Learned estimates of DFT results.

[ML-r²SCAN shifted to the HSE06 gap] rhombohedral ordered CsMg0.75Cd0.25F3 in R-3m: refractive index at 589 nm = 1.5